ML-r2SCAN+U gives Pr2CoGeO6 [P21/c, no. 14] (temp. 300 K) a median v_g of heat-carrying phonons of 3.09 km/s.

ML-r2SCAN+U gives SrMn(InO3)2 [R-3, no. 148] (temp. 300 K) a median v_g of heat-carrying phonons of 2.97 km/s.

ML-r2SCAN predicts that Ba5CaO6 [C2/m, no. 12] (temp. 300 K) has a median v_g of heat-carrying phonons of 2.35 km/s.

ML-r2SCAN predicts that AlTl2GaCu2F12 [Cc, no. 9] (temp. 300 K) has a median v_g of heat-carrying phonons of 1.36 km/s.

ML-r2SCAN+U gives Sr2MnF6 [R-3m] (at 300 K) a median v_g of heat-carrying phonons of 2.52 km/s.

ML-r2SCAN predicts that CaAlAsSe [R3m, no. 160] (temp. 300 K) has a median v_g of heat-carrying phonons of 2.41 km/s.

ML-r2SCAN+rVV10 predicts that NaTbSe2 [R-3m, no. 166] (temp. 300 K) has a median v_g of heat-carrying phonons of 1.88 km/s.

ML-r2SCAN+U predicts that LaCoCrO6 [I4mm, no. 107] (temp. 300 K) has a median v_g of heat-carrying phonons of 2.80 km/s.

ML-r2SCAN+U gives ZnCrPuO6 [P2/m, no. 10] (temp. 300 K) a median v_g of heat-carrying phonons of 2.54 km/s.

ML-r2SCAN gives ZnGeAsP [Cc, no. 9] (temp. 300 K) a median v_g of heat-carrying phonons of 2.84 km/s.

ML-r2SCAN predicts that Lu2Hf3N6 [C2/m, no. 12] (temp. 300 K) has a median v_g of heat-carrying phonons of 2.84 km/s.

ML-r2SCAN+rVV10 gives CaTl4Sb2Te7S3 [Cm, no. 8] (temp. 300 K) a median v_g of heat-carrying phonons of 1.124 km/s.

ML-r2SCAN+U gives Zn2MoO4(SO3) [P21] (at 300 K) a median v_g of heat-carrying phonons of 2.12 km/s.

ML-r2SCAN+rVV10 predicts that Be8SiSn7Sb12P4 [C2, no. 5] (temp. 300 K) has a median v_g of heat-carrying phonons of 2.24 km/s.

ML-r2SCAN predicts that K4Na2Th3F18 [C2/m] (at 300 K) has a median v_g of heat-carrying phonons of 2.06 km/s.

ML-r2SCAN gives CaSbSe2Cl [Pnma, no. 62] (temp. 300 K) a median v_g of heat-carrying phonons of 1.62 km/s.

ML-r2SCAN predicts that BaPo4Ge3O15 [P212121, no. 19] (temp. 300 K) has a median v_g of heat-carrying phonons of 1.91 km/s.

ML-r2SCAN predicts that Ce3MgSiS7 [P63, no. 173] (temp. 300 K) has a median v_g of heat-carrying phonons of 2.57 km/s.

ML-r2SCAN predicts that Pr3SbN2 [P-4, no. 81] (temp. 300 K) has a median v_g of heat-carrying phonons of 2.00 km/s.

ML-r2SCAN gives SmCaPO [R-3m] (at 300 K) a median v_g of heat-carrying phonons of 2.86 km/s.

ML-r2SCAN predicts that RaSr3F8 [P-1, no. 2] (temp. 300 K) has a median v_g of heat-carrying phonons of 2.25 km/s.

ML-r2SCAN+rVV10 predicts that C4H3BrN2 [P21/c] (at 300 K) has a median v_g of heat-carrying phonons of 1.92 km/s.

ML-r2SCAN gives Ta4Zn3CdO14 [P4322, no. 95] (temp. 300 K) a median v_g of heat-carrying phonons of 2.64 km/s.

ML-r2SCAN+rVV10 gives SrMg2As2 [P-3m1, no. 164] (temp. 300 K) a median v_g of heat-carrying phonons of 2.57 km/s.

ML-r2SCAN predicts that K4Cd5Au6O30 [P4122, no. 91] (temp. 300 K) has a median v_g of heat-carrying phonons of 1.71 km/s.

ML-r2SCAN+U gives Ca5Fe3O12Cl [P63, no. 173] (temp. 300 K) a median v_g of heat-carrying phonons of 2.94 km/s.

ML-r2SCAN gives MgTaAsO6 [P-31c, no. 163] (temp. 300 K) a median v_g of heat-carrying phonons of 3.10 km/s.

ML-r2SCAN+rVV10 predicts that TiPS3 [R3, no. 146] (temp. 300 K) has a median v_g of heat-carrying phonons of 2.97 km/s.

ML-r2SCAN gives BiGd(BO3)2 [P-1] (at 300 K) a median v_g of heat-carrying phonons of 2.17 km/s.

ML-r2SCAN+rVV10 gives Ba7Ga2Sb2Te2O5 [P4/mmm, no. 123] (temp. 300 K) a median v_g of heat-carrying phonons of 1.81 km/s.

ML-r2SCAN predicts that K4Co3Sn2O10 [I-4] (at 300 K) has a median v_g of heat-carrying phonons of 2.44 km/s.

ML-r2SCAN gives LaBO3 [P-1, no. 2] (temp. 300 K) a median v_g of heat-carrying phonons of 2.74 km/s.